Approximate values from a learned model:

potassium pertechnetate (KTcO$_{4}$) (space group I4$_{1}$/a, no. 88), Cl$_{O}$ center, at the allowed chemical potentials that minimize its formation energy / ML-r2SCAN with HSE06 band edges (remark: further charges may be stable) / energy of defect formation with the Fermi level at the gap centre: 1.20 eV
a-Zr$_{32}$Se$_{32}$S$_{36}$ / ML-r²SCAN (remark: a learned potential made the glass) / static relative permittivity ε$_{r}$: 20.3
YAgSeS (space group R$\bar{3}$m, no. 166), (0001)-oriented surface, from the bulk band edges / ML-HSE06 / ionization potential: 5.78 eV
Sb(0001)/MgAl$_{2}$O$_{4}$(001) (spinel structure) stack / ML-r2SCAN+rVV10 (remark: this method failed a lab check) / reversible work per unit area to separate the interface into two free surfaces: 0.31 J m⁻²
SnMo$_{2}$O$_{8}$ (space group P$\bar{3}$1c, no. 163) / ML-r2SCAN+U / G: 20.9 GPa
Li on a 4H-SiC(000$\bar{1}$) substrate / ML-r2SCAN with HSE06 band edges (remark: this method failed a lab check) / n-type barrier height: 2.36 eV
HfTa$_{2}$C$_{3}$ (space group Immm, no. 71) / ML-r2SCAN+rVV10 / estimated energy gap: 0.00 eV
Li$_{3}$FeO$_{4}$ (space group P2/c, no. 13) / ML-r2SCAN+U (remark: without LO-TO splitting) / highest-frequency Γ mode without LO–TO splitting: 688 cm^-1